Formula, Space group, Theory, Mean atomic volume [Å^3/atom]
NaNi4As3, P4/mmm, ML-r2SCAN, 14.8